ML estimates for known or invented materials (not calculations).

- LiYF4(112) (scheelite type) with a Ga(010) overlayer: ML-r²SCAN+rVV10 with HSE06 band edges electron injection barrier 4.12 eV
- HfZr2N [P4/nmm], (210)-oriented surface: ML-GGA-PBEsol surface energy σ 2.09 J/m²
- NiIn2GeO6 [Pna21]: ML-r²SCANh formation energy -1.74 eV per atom
- amorphous Hf80Y20 oxide: ML-r²SCAN+rVV10 (remark: a learned potential made the glass) mass density 8.69 g/cm3
- AlAs1−xSbx (x = 0.6875)/In0.75Ga0.25As0.5P0.5, (001) orientation, at the in-plane lattice constant of GaSb: ML-HSE06 with spin–orbit coupling (remark: this method failed a lab check) valence band discontinuity ΔEv (positive if higher in the first layer) 0.10 eV
- Mg2MnTaO6 [P21/m]: ML-r²SCAN+U (remark: without LO-TO splitting) highest Γ-point phonon frequency 821 1/cm
- ZnSe/ZnSe, (001) orientation, at the in-plane lattice constant of InP: ML-HSE06 with spin–orbit coupling (remark: this method failed a lab check) valence band discontinuity ΔEv (positive if higher in the first layer) -0.01 eV
- Fm-3m SrO(100) on R-3m Bi2Te2S(0001): ML-r²SCAN+rVV10 with HSE06 band edges valence band discontinuity ΔEv (positive if higher in the film) -0.05 eV